# Values estimated by a neural network for known or invented materials

rhombohedral ScAlCO(01-12)/perovskite YCrO3(110)
functional: ML-r2SCAN+rVV10 with HSE06 band edges
valence band offset of the film with respect to the substrate: 2.82 eV

CoTaB2 [P63mc]
functional: ML-r²SCAN
rigidity modulus: 177 GPa